Values estimated by a neural network

## K-terminated KMgF3(001)–Pt3Sn(111) interface
ML-r²SCAN+rVV10 with HSE06 band edges results
electron Schottky barrier: 5.56 eV

## Sn3TaPO8 [C2/c]
ML-HSE06 results
optical dielectric constant: 4.21

## Ca0.5Pb0.5Zr0.5Hf0.5O3/KTaO3, (001) orientation, at the in-plane lattice constant of NdInO3
an ML model of a dielectric-dependent hybrid + SOC results
remark: this method failed a lab check
ΔEv (Ca0.5Pb0.5Zr0.5Hf0.5O3 relative to KTaO3): 0.91 eV

## AlY4Se2S [P-6m2]
ML-r2SCAN results
shear modulus G: 44.5 GPa

## SnCaBa2S4 [P2/m], interstitial Ni atom
an ML model of the study of a defect (r²SCAN+rVV10, against HSE06's band edges) results
remark: further charges may be stable
defect formation energy E_f (EF at midgap, most favorable chemical potentials): 1.29 eV

## ZrTa3Si3Ni9 [P4/mmm]
ML-r2SCAN results
ħω_p: 2.88 eV

## C11H20N2O3 [P1]
ML-r²SCANh results
optical dielectric constant: 2.36

## InAu2Ba4 [Cmmm]
ML-r2SCAN results
heat of formation: -0.58 eV/atom